La2Fe2O3S2 (I4/mmm, No. 139)
functional: ML-HSE06
optical dielectric constant: 5.55

tritin tetroxide (P21/c, No. 14)
functional: ML-r²SCANh
optical dielectric constant: 5.15

Y2NiSnSe6 (Pbcn)
functional: ML-r2SCAN
electronic part of the relative permittivity at the r²SCAN level: 11.9

Cu2SiSe2S (P3, No. 143)
functional: ML-HSE06
optical dielectric constant: 7.43